Ca$_{2}$Sb$_{6}$H (space group Fm$\bar{3}$m) | ML-r2SCAN | shear modulus: 12.0 GPa
Sr4CdGeTe2Po (space group Fm-3m), neutral Po vacancy, Po-rich | ML-r2SCAN+rVV10 | formation energy: 3.93 eV
Nd$_{4}$RhGa (space group F$\bar{4}$3m) | ML-r2SCAN | bulk modulus: 59 GPa
K$_{6}$Li$_{2}$MnW$_{6}$O$_{24}$·12H$_{2}$O (space group R$\bar{3}$m) | ML-r2SCAN+U+rVV10 | shear modulus: 14.0 GPa
Pt2GeO6 (space group P-6), (0001) surface | ML-r2SCAN+U | surface energy: 0.26 J/m²
YMoAlC (space group Pnma) | ML-r2SCAN | bulk modulus: 130 GPa
LaZn$_{5}$/InP (100) | ML-r2SCAN | interface energy: -0.12 J/m²
Nd$_{2}$CuAlO$_{6}$ (space group P2$_{1}$/c) | ML-r2SCAN | shear modulus: 96 GPa